# Predictions of a model fitted to DFT for known or invented materials

| Crystal | Symmetry | Theory | Predicted band gap [eV] |
|---|---|---|---|
| TiP2O7 (titanium pyrophosphate) | C2/c | ML-HSE06 | 4.61 |